Properties predicted by machine learning for materials that may not exist (not simulated directly):

compound  space group  theory  optical absorption per unit volume of a small spherical particle in water between 400 and 700 nm [μm²/μm³]
Pd5Ag10V9  P1  ML-r²SCAN  14.8